A fitted model's guesses for real and hypothetical materials (not first-principles results)

With ML-r²SCAN, we obtain for Ca2HfB4MoW2 (space group I-4) an ε2^inter(3 eV) of 13.0.